Estimates for ideal, clean interfaces

cubic YH2(110) on top of hexagonal MoC(11-20) by ML-estimated r2SCAN+rVV10 -> work of separation 3.4 J/m²
Hf(0001) on YTaO4(−111) (M′-fergusonite structure) by ML-estimated r2SCAN+rVV10 (remark: this method failed a lab check: a work of adhesion's change between two substrates) -> work of separation 2.07 J/m²
tetragonal NbRu(110) on top of cubic TbHg(110) by ML-estimated r2SCAN+rVV10 -> work of separation 3.15 J/m²
P21/m TaS3(10-2) on P63/mmc CuS(0001) by ML-estimated r2SCAN+rVV10 -> work of separation 0.5 J/m²
cubic La(100) on top of hexagonal ZnS(10-10) by ML-estimated r2SCAN+rVV10 (remark: this method failed a lab check: work of separation) -> work of separation 2.02 J/m²
tetragonal NbPd3(001) on top of orthorhombic RuB2(100) by ML-estimated r2SCAN+rVV10 -> work of separation 4.52 J/m²
monoclinic Nb6C5(11-1) on top of face-centered cubic Au(110) by ML-estimated r2SCAN+rVV10 -> work of separation 3.06 J/m²
MgCu2-type YNi2(100) on top of B2 LiTl(100) by ML-estimated r2SCAN+rVV10 -> work of separation 2.13 J/m²
Pbcn W2C(010) on Cmcm ScSi(001) by ML-estimated r2SCAN+rVV10 -> work of separation 3.4 J/m²
rhombohedral PdCoO2(01-12) on top of tetragonal CdGeAs2(100) by ML-estimated r2SCAN+rVV10 (remark: this method failed a lab check: work of separation) -> work of separation 1.17 J/m²
cubic LaRh2(111) on top of CsCl-type VTc(111) by ML-estimated r2SCAN+rVV10 -> work of separation 3.6 J/m²
P4/mbm YB4(001) on Pm-3m K3OI(100) by ML-estimated r2SCAN+rVV10 (remark: this method failed a lab check: work of separation) -> work of separation 3.51 J/m²
TiO2(101) [I4_1/amd] on top of half-Heusler NbFeSb(110) by ML-estimated r2SCAN+rVV10 -> work of separation 1.5 J/m²
bcc Cr(100) on top of tetragonal AgYTe2(100) by ML-estimated r2SCAN+rVV10 (remark: this method failed a lab check: work of separation) -> work of separation 1.27 J/m²
orthorhombic Zr3AlN(001) on top of TiO2(110) [P4_2/mnm] by ML-estimated r2SCAN+rVV10 (remark: this method failed a lab check: work of separation) -> work of separation 2.52 J/m²
Cr(110) bonded to Ti-terminated Ti3SiC2(0001) by ML-estimated r2SCAN+rVV10 (remark: this method has passed no lab check, and failed one on pairs that react) -> work of separation 4.24 J/m²
hexagonal MoC(11-20) on top of cubic TmAu(111) by ML-estimated r2SCAN+rVV10 -> work of separation 3.15 J/m²
B1 NdSb(100) on top of tetragonal TiAlN2(001) [rock salt (100)] by ML-estimated r2SCAN+rVV10 -> work of separation 1.27 J/m²
full-Heusler Co2FeAl(111) on top of anti-K2NiF4-type Ca4Bi2O(001) by ML-estimated r2SCAN+rVV10 (remark: this method failed a lab check: work of separation) -> work of separation 1.57 J/m²
tetragonal KAlF4(001) on top of α-GaGeTe(0001) by ML-estimated r2SCAN+rVV10 -> work of separation 0.14 J/m²
face-centered cubic Al(100) on top of cubic LuPd(100) by ML-estimated r2SCAN+rVV10 -> work of separation 2.99 J/m²
hexagonal Ti2AlC(0001) on top of orthorhombic Nb2C(100) by ML-estimated r2SCAN+rVV10 -> work of separation 3.38 J/m²
body-centered cubic Li(110) on top of cubic HfPdSn(100) by ML-estimated r2SCAN+rVV10 (remark: this method failed a lab check: work of separation) -> work of separation 1.84 J/m²
cubic Ba3SnO(100) on top of cubic GaP(100) by ML-estimated r2SCAN+rVV10 (remark: this method failed a lab check: work of separation) -> work of separation 1.86 J/m²
orthorhombic CaTi2O4(001) on top of CsCl-type VTc(100) by ML-estimated r2SCAN+rVV10 -> work of separation 3.12 J/m²
hexagonal NbAu2(10-11) on top of B1 CdO(100) by ML-estimated r2SCAN+rVV10 (remark: this method failed a lab check: work of separation) -> work of separation 2.04 J/m²
triclinic HfZrO4(001) [baddeleyite (001)] on top of cubic BaF2(111) by ML-estimated r2SCAN+rVV10 -> work of separation 1.45 J/m²
I4/mmm SrGa4(101) on P21/c As2S3(010) by ML-estimated r2SCAN+rVV10 (remark: this method failed a lab check: work of separation) -> work of separation 1.03 J/m²
hexagonal ZrNi3(10-11) on top of rutile-type RuO2(110) by ML-estimated r2SCAN+rVV10 -> work of separation 4.14 J/m²
hexagonal WC(10-10) on top of orthorhombic Li2PdO2(011) by ML-estimated r2SCAN+rVV10 (remark: this method failed a lab check: work of separation) -> work of separation 0.7 J/m²
monoclinic Pt6Si5(001) on top of tetragonal ZrH2(101) by ML-estimated r2SCAN+rVV10 -> work of separation 2.59 J/m²
orthorhombic ScGe(111) on top of pyroxene-type BiGaO3(001) by ML-estimated r2SCAN+rVV10 (remark: this method failed a lab check: work of separation) -> work of separation 1.3 J/m²